Approximate values: calculated results with some random noise added.

In the approximate r2SCAN meta-GGA description of gallium interstitial migration in Sc2O3 (#206, bixbyite, 3+ charge state), the ΔEm for 3D migration is about 1.61 eV.
Method: approximate HSE06 hybrid DFT; property: Eb (> 0 is attractive) for Fermi energy at mid-gap; structure: a vacancy of Sn next to interstitial H in rutile SnO2 (P42/mnm) (remark: the host may rearrange around v_Sn–H_i(0); v_Sn–H_i can rearrange into a lower defect; v_Sn(0) can rearrange into a lower defect; the host may rearrange around v_Sn(0); v_Sn can rearrange into a lower defect); value: about 1.6 eV.
At the approximate r2SCAN (VASP, relaxed, spin orbit: False) level, the ΦBn shift for silicon contacted by amorphous Ti0.50Si0.50 (sample 1) with In in place of Si at site 4 of plane 4 (4 neighboring Si atoms) is about 0.55 eV.
For the Ge/Si(001) interface, the approximate HSE06 hybrid DFT CBO (Ge − Si) is 0.42 eV.
As for cubic BP(110) on top of tetragonal HfO2(100), the work of interfacial separation with approximate r2SCAN+rVV10 comes out at 1.82 J m⁻².
Applied to HfSSe on CdI2 (remark: this method failed a lab check: barrier for holes), approximate r2SCAN+rVV10 with HSE06 band edges gives the VBO (CdI2 − HfSSe) as about -0.7 eV.
Checked the approximate r2SCAN meta-GGA segregation energy relative to bulk silicon for Li as an interstitial at the interface of Si0.5Ge0.5 on Si(001) (1.69×10¹⁴ per cm²) (remark: the alloy is an ordered stand-in) and got about -0.06 eV.
Approximate r2SCAN meta-GGA | a substitutional As impurity (Ge or Si site) at the Si0.5Ge0.5-on-Si(111) interface (1.95×10¹⁴ cm⁻²) (remark: the alloy is an ordered stand-in) | energy of segregation to the interface from within Si0.5Ge0.5 | about -0.1 eV
The upper limit on E_mig for 3D diffusion for N migration by the interstitial mechanism in MoS2 (P63/mmc, bulk 2H, charge 0, unpaired electrons: 1), according to approximate r2SCAN meta-GGA, is 2.39 eV.
